Machine-learning estimates for possibly hypothetical materials (not calculations):

1. SrSb2Te4 (P3121): ML-r²SCAN and r²SCAN+rVV10 static dielectric constant κ 52.3
2. PtSnSe (Pca21): ML-DFT (r2SCAN) static dielectric constant κ 27.2
3. La3NiGaS7 (P63): ML-DFT (r2SCAN) static dielectric constant κ 16.8
4. MnSiP2 (I-42d): ML-HSEsol static dielectric constant κ 12.1